Estimated by a model fitted to DFT

{"compound": "monoclinic HfO2", "space_group": "P21/c", "system": "interstitial Be next to interstitial vanadium (V, which isn't a vacancy)", "method": "surrogate HSE06", "binding energy (positive if they attract) (Be_i(+2) + vanadium_i(+2) → Be_i–vanadium_i(+4)) [eV]": -0.75}
{"compound": "4H-SiC", "space_group": "P63mc", "system": "As on Si's site next to N on Si's site", "method": "estimated HSE06", "binding energy (positive if they attract) (As_Si(+1) + N_Si(0) → As_Si–N_Si(+1)) [eV]": 0.25}
{"compound": "alpha-aluminum(III) oxide", "system": "Zn–C defect pair (Zn(Al)–C(i))", "method": "ML-predicted HSE06", "binding energy (positive if they attract) (Zn_Al(-1) + C_i(+1) → Zn_Al–C_i(0)) [eV]": 0.81}